Estimates, from a fitted model

# ML-estimated band gap [electron volts]; ML-estimated modulus of elasticity [GPa]; ML-estimated modulus of compression [GPa]; ML-estimated volume per atom [Å³]; ML-estimated shear modulus G [GPa]
Rb2BaTa2Se11 = 1.60, 26.2, 18.6, 30.1, 10.4
CrAgTe2 = 0.04, 48.4, 45.6, 25.0, 18.1
P0.51Ge0.49 = 0.94, 69, 36.3, 20.8, 28.2
ZnCu2O3 = 1.35, 112, 95, 10.36, 42.5
HoTiTa0.9Nb0.1O6 = 3.62, 199, 163, 11.93, 78
InFeTeS6 = 1.52, 51, 35.3, 22.5, 20.1
CoCuSnO4 = 2.08, 164, 158, 11.06, 60
KAgSnSe3 = 1.61, 27.2, 20.9, 28.8, 10.4